# Approximate values from a learned model for known or invented materials (not simulated directly)

We ran ML-DFT-r2SCAN on Sc4Ta2Zn9Ni9 (Cmmm) and found that its interband ε_2 at 2 eV is 20.2.
We ran ML-DFT-r2SCAN on Sn9CuAl2 (#123) and found that its interband ε_2 at 2 eV is 23.6.
When Ba2CaPt4La3 (P-4m2) is calculated with ML-DFT-r2SCAN, the interband ε_2 at 2 eV is 8.6.
When Ba2AgAu3As4 (P-4m2) is calculated with ML-r2SCAN+rVV10, the interband ε_2 at 2 eV is 10.4.
We ran ML-DFT-r2SCAN on LaInRh4 (#216) and found that its interband ε_2 at 2 eV is 23.3.
We ran ML-DFT-r2SCAN on Zr2SnC (#194) and found that its interband ε_2 at 2 eV is 16.8.
We ran ML-DFT-r2SCAN on Ca3Ru2Ge7 (#146) and found that its interband ε_2 at 2 eV is 16.9.
When Ca8Hf3Mg9Al4 (R-3m) is calculated with ML-DFT-r2SCAN, the interband ε_2 at 2 eV is 15.4.
We ran ML-DFT-r2SCAN on Ba2Sr2Mg3Ga (#8) and found that its interband ε_2 at 2 eV is 10.6.
When TiNb2Mo (#216) is calculated with ML-DFT-r2SCAN, the interband ε_2 at 2 eV is 21.2.
When ZrMgRh4 (#216) is calculated with ML-DFT-r2SCAN, the interband ε_2 at 2 eV is 27.6.
We ran ML-DFT-r2SCAN on Cu3Ni6MoW2 (P-1) and found that its interband ε_2 at 2 eV is 30.2.
When Sc2Pt2Si (C2/c) is calculated with ML-DFT-r2SCAN, the interband ε_2 at 2 eV is 16.3.
When WAl6Ge (Pmmn) is calculated with ML-DFT-r2SCAN, the interband ε_2 at 2 eV is 34.3.
We ran ML-r2SCAN+rVV10 on La5P4C (#87) and found that its interband ε_2 at 2 eV is 7.5.
We ran ML-r2SCAN+rVV10 on LuSc2TeSe3 (#12) and found that its interband ε_2 at 2 eV is 1.65.